## Mg5Ni5As3Rh5 [P3m1]
ML-r2SCAN+rVV10 results
modulus of elasticity: 171 GPa

## V2Fe2PdPtRh2 [P4/mmm]
ML-r2SCAN results
transport spin polarisation: -26 %

## Ba2MgV2Ru4O14 [P1]
ML-r2SCAN+U shifted to the HSE06 gap results
birefringence in the long-wavelength limit: 0.51

## TiHf10 [C2/m]
ML-r2SCAN results
interband ε_2 at 1.25 eV: 32.1

## Ca2(CBr2)F2 [P-3m1]
ML-r2SCAN results
specific heat c_v at 298 K: 0.524 J g⁻¹ K⁻¹

## SrIrTeO6 [P312]
ML-r2SCAN and HSE06 results
highest longitudinal-optic (LO) polar mode frequency: 691 cm⁻¹

## Cs3ScNb4Mo4O24 [P1]
ML-r2SCAN+U results
predicted band gap including spin-orbit coupling: 1.31 eV

## Sn2MnUO6 [P2_1/c]
ML-r2SCAN results
r2SCAN gap without SOC: 1.13 eV

## PrTc6Rh3C3 [Pm-3m]
ML-r2SCAN results
C_abs/V of a small sphere in water (400–700 nm): 11.2 μm²/μm³

## Ba4As2S [I-42d]
ML-r2SCAN+rVV10 results
Debye temperature (Θ_D): 205 K

## orthorhombic CsAlH4
ML-r2SCAN results
bulk modulus of elasticity: 9 GPa

## Sr7In7Co3Pt6 [Cmcm]
ML-r2SCAN results
C_abs/V of a small sphere in water (400–700 nm): 23.4 μm²/μm³